A fitted model's guesses for possibly hypothetical materials (not first-principles results):

Crystal, Space group, System, Method, Remark, Result
tetragonal Co₂AuCu (201), P4/mbm, -, an ML model of the study of adsorption in HSE06+D4 (starting from r2SCAN's structures), -, HSE06-D4 adsorption energy of CO -1.58 eV
tetragonal Ni₉OAs₂, P4/mmm, -, ML-r2SCAN, -, enthalpy of formation -0.19 eV per atom
cubic Ni₂SiS₄, Fd3̄m, -, ML-PBEsol+U, -, static dielectric constant 13.0
Ge–AlP heterointerface (substrate: Si₀.₁₅₆₂₅Ge₀.₈₄₃₇₅(001)), -, -, ML-HSE06 + SOC, this method failed a lab check, valence band step from AlP to Ge 1.51 eV
K4La3CeS8, Pccn, -, ML-r2SCAN, -, optical permittivity ε_opt 4.40
CrB-type NiB (010) covered by cubic AlAs (110), -, -, ML-r2SCAN+rVV10, this method failed a lab check, work of separation W_sep 1.43 J m-2
rhombohedral Nd₅Al₂Ir₅Se₈, R3̄m, -, ML-r2SCAN, -, shear elastic modulus 40.1 GPa
cubic manganese, I4̄3m, Sr as a dilute alloying solute, ML-r2SCAN, -, dissolution energy from the elemental solute 2.50 eV